Read every value below as a machine-learned estimate of what the stated method would give, not as a calculation or measurement. Some random noise has been added.

[surrogate HSE06] The pair binding energy (neutral charge states, negative if unbound) for the 1NN complex of a single Na atom replacing Mo with one W atom adsorbed on the sheet in monolayer MoSe2 is 6.1 eV.
When the first-neighbour pair formed by the O monovacancy and substitutional Ru on the Hf site in hafnon, HfSiO4 (remark: all defects neutral) is treated with surrogate HSE06, the defect-pair binding energy is about 4.2 eV.
Here the binding energy (drop in energy from two distant neutral defects to one neutral pair) for the nearest-neighbour configuration of F on the Ge sublattice and one Fe atom in an interstitial position in SiGe is given by surrogate HSE06 as 2.7 eV.
Density functional theory with surrogate HSE06 puts the incremental binding energy (separate cluster and interstitial minus the combined complex, all neutral) for the Cl interstitial trapped by a complex of one vacancy and three Zn on adjoining lattice sites in Si at about 5.24 eV.
Method: surrogate HSE06; property: neutral-interstitial binding energy; structure: the complex formed when interstitial Mn joins the dopant-decorated vacancy B2V in germanium; value: about 4.4 eV.
For the relaxed work of separation (cost per unit area of detaching the film, with the impurity on the more favourable face) of Ru(0001) on B-ended ScB2(11-21) (aluminium diboride structure) with a sheet density of 3.2e14 H atoms per cm² between them (remark: this method has passed no lab check, and failed one on pairs that react), surrogate r2SCAN+rVV10 yields 4.2 J/m2.
As for the Cr(110)/C-ended tungsten carbide-type WC(0001) interface after the addition of N at a coverage of 0.58 ML (remark: this method has passed no lab check, and failed one on pairs that react), the relaxed separation work (lower of the values for leaving the impurity on the film or on the substrate) with surrogate r2SCAN+rVV10 comes out at 3.8 J/m2.
The short answer is that the surrogate r2SCAN film-substrate work of separation (including relaxation, with the impurity remaining on the surface where it is more stable) for a film of Sn(100) on β-YF3-type YF3(010) with P at an areal density of 12.7 nm^-2 at the interface (remark: not checked against measurements) is 0.1 J/m2.
